Surrogate-model predictions

monoclinic hafnium oxide (P2_1/c, monoclinic), carbon–silicon complex (C_i–Si_Hf) by estimated HSE06 hybrid DFT => association energy for (Si_Hf-C_i)^{0} formed from Si_Hf^{0} + C_i^{0} (positive = bound) 2.19 eV
4H-silicon carbide (P6_3mc, hexagonal), sulfur–silver complex (S_C–Ag_Si) by ML-predicted HSE06 hybrid DFT => association energy for Fermi energy at the valence band edge (positive = bound) 0.7 eV
wurtzite GaN (P63mc), Be on Ga's site next to Ti on Ga's site by ML-HSE06 hybrid DFT => association energy for (Be_Ga-Ti_Ga)^{0} formed from Be_Ga^{-1} + Ti_Ga^{+1} (positive = bound) 0.58 eV
silicon-I, cobalt-vacancy complex (V_Si–Co_Si) by ML-predicted HSE06 hybrid DFT => association energy for neutral defects (positive = bound) 1.94 eV
zinc-blende boron nitride (F-43m, cubic), V_B-mediated Ca_B diffusion, q=-4 by surrogate HSE06 hybrid DFT => migration barrier 3.57 eV
HfZrO4 (Pc), In on Hf's site next to Y on Zr's site, an ordered alloy by ML-predicted HSE06 hybrid DFT => association energy for (In_Hf-Y_Zr)^{-2} formed from In_Hf^{-1} + Y_Zr^{-1} (positive = bound) -0.13 eV
β-silicon nitride (P6_3/m, hexagonal), Sc_i migration, q=+1 by ML-r2SCAN meta-GGA => migration barrier 0.45 eV
ZnTe (F-43m), Ti on Zn's site next to a vacancy of Zn by surrogate HSE06 hybrid DFT => association energy for (Ti_Zn-V_Zn)^{0} formed from Ti_Zn^{+2} + V_Zn^{-2} (positive = bound) 1.27 eV